## Li13Te (Cmcm)
ML-r²SCAN+rVV10 results
predicted E_gap: 0.0 eV

## LuAl3Sb3Mo4ClO22 (C2/m)
ML-r²SCAN results
predicted E_gap: 3.1 eV